Values estimated by a neural network for real and hypothetical materials (not first-principles results)

ML-r2SCAN+U run on Na4CrSbO6 (space group No. 5) finished: predicted minimum direct energy gap = 3.03 eV